Estimates for ideal, clean interfaces

## film of Bi2Al4O9 (010) (Pbam) on Sm2O2Se (01-11) (P-3m1)
ML-predicted r2SCAN+rVV10 results
interface separation energy: 0.41 J m⁻²

## TiO2-terminated cubic perovskite-type BaTiO3 (001)–La (001) interface
ML-predicted r2SCAN+rVV10 results
remark: this method failed a lab check: a work of adhesion's change between two substrates
work of interfacial separation per unit area: 2.54 J m⁻²

## Fm-3m TiN(100) on P-6m2 MoC(11-20)
ML-predicted r2SCAN+rVV10 results
interface separation energy: 2.35 J m⁻²

## film of Ba2TiO4 (001) (P2_1/c) on FeSi2 (110) (Cmce)
ML-predicted r2SCAN+rVV10 results
interface separation energy: 1.33 J m⁻²